Learned estimates of DFT results for known or invented materials.

Crystal, Space group, Functional, Remark, Result
InAl4Sb5, P21212, ML-HSE06, -, predicted band gap 1.52 eV
"glassy Fe-P-B-Mo (25 at.% P, 10 at.% B and 5 at.% Mo, balance Fe)", -, ML-r2SCAN, a learned potential made the glass; the modulus is about 15% above a fully relaxed glass's, Young's modulus 159 GPa